# Estimates from a network trained on simulations

Calculations on 1L HfSe2/Y(10-10) with ML-r2SCAN+rVV10 yield a unrelaxed work of separation of 2.08 J/m².
Calculations on monolayer InSe on PdTe2 with ML-r2SCAN+rVV10 yield a unrelaxed work of separation of 0.28 J/m².
With ML-r2SCAN+rVV10, we obtain for monolayer Bi2Se3 on Ag(110) a unrelaxed work of separation of 0.84 J/m².
Calculations on 1L MoSSe (S side down)/Al(111) with ML-r2SCAN+rVV10 yield a unrelaxed work of separation of 0.47 J/m².
Calculations on 1L antimonene/Mo(111) with ML-r2SCAN+rVV10 yield a unrelaxed work of separation of 4.08 J/m².
With ML-r2SCAN+rVV10, we obtain for 1L SnS2/NbSe2 a unrelaxed work of separation of 0.24 J/m².
With ML-r2SCAN+rVV10, we obtain for monolayer PbI2 on TaN(100) a unrelaxed work of separation of 1.66 J/m².
With ML-r2SCAN+rVV10, we obtain for 1L phosphorene/Ti3C2Cl2 a unrelaxed work of separation of 0.26 J/m².
With ML-r2SCAN+rVV10, we obtain for 1L ZrS3/Ag(110) a unrelaxed work of separation of 0.76 J/m².
Calculations on 1L MoSe2/Ta2Se with ML-r2SCAN+rVV10 yield a unrelaxed work of separation of 0.35 J/m².
Calculations on 1L Sb2Te3/Sc(10-10) with ML-r2SCAN+rVV10 yield a unrelaxed work of separation of 5.07 J/m².
Calculations on monolayer ZrSe3 on Sn(101) with ML-r2SCAN+rVV10 yield a unrelaxed work of separation of 0.73 J/m².
Calculations on 1L GaTe/TaN(100) with ML-r2SCAN+rVV10 yield a unrelaxed work of separation of 1.34 J/m².
With ML-r2SCAN+rVV10, we obtain for 1L ZrS3/Os(0001) a unrelaxed work of separation of 2.80 J/m².
Calculations on 1L ZrS2/Sn(101) with ML-r2SCAN+rVV10 yield a unrelaxed work of separation of 0.47 J/m².
With ML-r2SCAN+rVV10, we obtain for monolayer BiOCl on Ti(10-10) a unrelaxed work of separation of 4.87 J/m².
With ML-r2SCAN+rVV10, we obtain for 1L SnSe2/TiN(110) a unrelaxed work of separation of 3.55 J/m².
Calculations on 1L SnO/Ta2Se with ML-r2SCAN+rVV10 yield a unrelaxed work of separation of 0.23 J/m².
Calculations on 1L α-In2Se3 (octahedral In down)/Bi(01-12) with ML-r2SCAN+rVV10 yield a unrelaxed work of separation of 0.38 J/m².
With ML-r2SCAN+rVV10, we obtain for 1L GeSe/Ru(0001) a unrelaxed work of separation of 2.51 J/m².
With ML-r2SCAN+rVV10, we obtain for 1L PtS2/HfN(100) a unrelaxed work of separation of 2.63 J/m².
With ML-r2SCAN+rVV10, we obtain for 1L arsenene/Au(110) a unrelaxed work of separation of 1.00 J/m².
Calculations on 1L Sb2Te3/Ti(0001) with ML-r2SCAN+rVV10 yield a unrelaxed work of separation of 4.03 J/m².
With ML-r2SCAN+rVV10, we obtain for 1L WSi2N4/HfSiS a unrelaxed work of separation of 0.32 J/m².
With ML-r2SCAN+rVV10, we obtain for 1L BiOCl/TiN(110) a unrelaxed work of separation of 1.48 J/m².
With ML-r2SCAN+rVV10, we obtain for 1L GaS/Sn(100) a unrelaxed work of separation of 0.30 J/m².
With ML-r2SCAN+rVV10, we obtain for 1L Bi2Te3/Cd(0001) a unrelaxed work of separation of 0.47 J/m².
Calculations on 1L GaSe/NbS2 with ML-r2SCAN+rVV10 yield a unrelaxed work of separation of 0.27 J/m².
With ML-r2SCAN+rVV10, we obtain for 1L h-BN/NbC(100) a unrelaxed work of separation of 0.41 J/m².
With ML-r2SCAN+rVV10, we obtain for 1L PtTe2/CoSi2(110) a unrelaxed work of separation of 1.15 J/m².
With ML-r2SCAN+rVV10, we obtain for 1L SnS2/TiSe2 a unrelaxed work of separation of 0.24 J/m².
Calculations on 1L α-In2Se3 (tetrahedral In down)/IrO2(110) with ML-r2SCAN+rVV10 yield a unrelaxed work of separation of 1.08 J/m².